Estimated by a model fitted to DFT

Within surrogate r2SCAN+rVV10, tetragonal Mo2N(101)/hexagonal Mg(10-10) is found to have a work of separation of 2.96 J/m². NaCl-type InTe(111)/hexagonal ZrB2(10-11) was studied in surrogate r2SCAN+rVV10, where its work of separation equals 1.39 J/m². Within surrogate r2SCAN+rVV10, monoclinic NbSe3(10-1)/tetragonal CuInSe2(101) (remark: this method failed a lab check: work of separation) is found to have a work of separation of 0.32 J/m². cubic AlP(100)/tetragonal Sr2ZnN2(001) was studied in surrogate r2SCAN+rVV10, where its work of separation equals 1.91 J/m². orthorhombic Sr2Nb2O7(010)/cubic Ag2O(110) was studied in surrogate r2SCAN+rVV10, where its work of separation equals 1.02 J/m². orthorhombic Ta5B6(010)/rhombohedral BaSnF6(11-20) was studied in surrogate r2SCAN+rVV10 (remark: this method failed a lab check: work of separation), where its work of separation equals 0.45 J/m². calcium ferrite-type SrIn2O4(001)/cubic MgTe2(100) was studied in surrogate r2SCAN+rVV10, where its work of separation equals 0.96 J/m². Within surrogate r2SCAN+rVV10, hexagonal Co(10-10)/monoclinic MoO2(010) is found to have a work of separation of 1.97 J/m². Pm-3m TbZn(110) on P21/m MoTe2(001) was studied in surrogate r2SCAN+rVV10, where its work of separation equals 1.51 J/m². Within surrogate r2SCAN+rVV10, MgCu2-type HfMo2(100)/rhombohedral CaCN2(01-12) (remark: this method failed a lab check: work of separation) is found to have a work of separation of 1.52 J/m². the Ca(001)–YSi(010) interface was studied in surrogate r2SCAN+rVV10 (remark: this method has passed no lab check, and failed one on pairs that react), where its work of separation equals 1.2 J/m². Within surrogate r2SCAN+rVV10, tetragonal CuAl2(211)/tetragonal Hf5Te4(110) is found to have a work of separation of 1.46 J/m². tetragonal TiSb2(112)/Cu3Au-type VIr3(111) was studied in surrogate r2SCAN+rVV10, where its work of separation equals 3.14 J/m². Within surrogate r2SCAN+rVV10, C11b TaNi2(001)/trigonal BaMg2P2(0001) (remark: this method failed a lab check: work of separation) is found to have a work of separation of 2.21 J/m². Within surrogate r2SCAN+rVV10, body-centered cubic Li(100)/orthorhombic Nb2B3(010) is found to have a work of separation of 2.06 J/m². Within surrogate r2SCAN+rVV10, hexagonal CrSb(10-10)/tetragonal Ta3B2(111) is found to have a work of separation of 3.35 J/m². SiO2(001) (I-42d)/monoclinic BiVO4(010) was studied in surrogate r2SCAN+rVV10, where its work of separation equals 2.15 J/m². Within surrogate r2SCAN+rVV10, hexagonal Hf(10-10)/rhombohedral KLuS2(0001) (remark: this method failed a lab check: work of separation) is found to have a work of separation of 0.28 J/m². body-centered cubic Li(111)/body-centered cubic Ta(100) was studied in surrogate r2SCAN+rVV10, where its work of separation equals 1.97 J/m². Within surrogate r2SCAN+rVV10, Pm-3n Nb3Pt(110) on I4/mcm Ir3Si(110) is found to have a work of separation of 6.15 J/m². the Rh(111)–ScN(001) interface was studied in surrogate r2SCAN+rVV10 (remark: this method failed its lab check), where its work of separation equals 2.46 J/m². hexagonal Ti(10-10)/FeB-type ZrGe(001) was studied in surrogate r2SCAN+rVV10, where its work of separation equals 3.21 J/m². orthorhombic Zr2Se(100)/face-centered cubic Rh(110) was studied in surrogate r2SCAN+rVV10, where its work of separation equals 3.67 J/m². Within surrogate r2SCAN+rVV10, rhombohedral RbTmS2(0001)/wolframite-type ZnWO4(110) is found to have a work of separation of 0.5 J/m².